Surrogate-model predictions

- zinc-blende boron arsenide, H_{i}-Hf_{B} complex: surrogate HSE06 complex binding energy for (Hf_{B}-H_{i})^0 formed from Hf_{B}^+1 + H_{i}^-1 (positive = bound) 1.09 eV
- InGaZnO4 [P2/m], Ca on Zn's site next to Zn on Ga's site, an ordered alloy: surrogate HSE06 complex binding energy for (Ca_{Zn}-Zn_{Ga})^-1 formed from Ca_{Zn}^0 + Zn_{Ga}^-1 (positive = bound) 0.01 eV